Surrogate-model predictions

estimated r²SCAN+rVV10 run on cesium sulfide (001) grown on perovskite calcium stannate (010) finished: work of separation = 0.71 J/m²
estimated r²SCAN+rVV10 run on FeNi₃(111) grown on tin(100) finished: work of separation = 2.75 J/m²
estimated r²SCAN+rVV10 run on scandium monoselenide (100) grown on PdCoO₂(011̄5) finished: work of separation = 2.98 J/m²
estimated r²SCAN+rVV10 run on ScRh₃(111) grown on bismuth oxychloride (001) (remark: this method failed a lab check: work of separation) finished: work of separation = 0.79 J/m²
estimated r²SCAN+rVV10 run on Fm-3m Co2FeGa(111) on Pm-3n Mo3Si(111) finished: work of separation = 6.09 J/m²
estimated r²SCAN+rVV10 run on Zr₂InN(0001) grown on strontium cyanamide (112̄0) (remark: this method failed a lab check: work of separation) finished: work of separation = 1.12 J/m²
estimated r²SCAN+rVV10 run on La(001) on TaN(001) (rock salt structure) (remark: this method has passed no lab check, and failed one on pairs that react) finished: work of separation = 1.99 J/m²
estimated r²SCAN+rVV10 run on copper(111) grown on indium germanate (010) (remark: this method failed a lab check: work of separation) finished: work of separation = 1.48 J/m²
estimated r²SCAN+rVV10 run on barium nickelate (101̄0) grown on nickel fluoride (101) finished: work of separation = 0.69 J/m²
estimated r²SCAN+rVV10 run on pentatitanium trisilicide (101̄0) grown on diiron boride (211) finished: work of separation = 4.41 J/m²
estimated r²SCAN+rVV10 run on P41212 SiO2(100) on Fm-3m AgBr(110) finished: work of separation = 1.09 J/m²
estimated r²SCAN+rVV10 run on aluminum(111) grown on CaMg₂Bi₂(101̄1) (remark: this method failed a lab check: work of separation) finished: work of separation = 0.66 J/m²
estimated r²SCAN+rVV10 run on Pt₂Ge(101̄0) grown on lutetium phosphate (100) (remark: this method failed a lab check: work of separation) finished: work of separation = 0.6 J/m²
estimated r²SCAN+rVV10 run on P4/mmm MnPt(001) on Pm-3m SrTl(110) finished: work of separation = 2.28 J/m²
estimated r²SCAN+rVV10 run on Pd₃S(110) grown on lanthanum tristannide (100) finished: work of separation = 2.84 J/m²
estimated r²SCAN+rVV10 run on Fd-3m ZrW2(111) on P-3m1 PtTe2(0001) finished: work of separation = 2.61 J/m²
estimated r²SCAN+rVV10 run on Ru₂Si(010) grown on Nb₅Te₄(100) finished: work of separation = 1.21 J/m²
estimated r²SCAN+rVV10 run on strontium(001)/palladium monosilicide (011) (remark: this method has passed no lab check, and failed one on pairs that react) finished: work of separation = 2.12 J/m²
estimated r²SCAN+rVV10 run on platinum(001)/potassium chloride (001) (remark: this method failed a lab check: a work of adhesion's change between two substrates) finished: work of separation = 0.54 J/m²
estimated r²SCAN+rVV10 run on cubic carbon(111) grown on RbLaO₂(0001) finished: work of separation = 0.43 J/m²
estimated r²SCAN+rVV10 run on Fm-3m Cu(110) on I-42d SiO2(110) (remark: this method failed a lab check: work of separation) finished: work of separation = 1.48 J/m²
estimated r²SCAN+rVV10 run on I4/mmm HfH2(112) on P213 OsSi(100) (remark: this method failed a lab check: work of separation) finished: work of separation = 3.7 J/m²
estimated r²SCAN+rVV10 run on lanthanum fluorosulfide (101) grown on cubic carbon(100) finished: work of separation = 1.61 J/m²
estimated r²SCAN+rVV10 run on Pbcn W2C(101) on Immm RbO(001) (remark: this method failed a lab check: work of separation) finished: work of separation = 0.44 J/m²
estimated r²SCAN+rVV10 run on YZn(110) grown on TiRu(110) finished: work of separation = 3.4 J/m²
estimated r²SCAN+rVV10 run on MgAl₂C₂(0001) grown on praseodymium oxybromide (001) finished: work of separation = 0.3 J/m²
estimated r²SCAN+rVV10 run on aluminum nitride (101̄0) grown on dicalcium germanide (100) finished: work of separation = 1.82 J/m²
estimated r²SCAN+rVV10 run on P2/c YTaO4(010) on P63/mmc Al5C3N(0001) finished: work of separation = 0.72 J/m²
estimated r²SCAN+rVV10 run on lithium bromide (110) grown on ruthenium monosilicide (110) finished: work of separation = 0.46 J/m²
estimated r²SCAN+rVV10 run on yttrium antimonide (100) grown on dizirconium silicide (101) finished: work of separation = 1.82 J/m²
estimated r²SCAN+rVV10 run on TbZn(100) grown on monoclinic alumina(100) (remark: this method failed a lab check: work of separation) finished: work of separation = 1.18 J/m²
estimated r²SCAN+rVV10 run on Ti₆Ge₅(011) grown on Gd₂BiO₂(103) finished: work of separation = 2.2 J/m²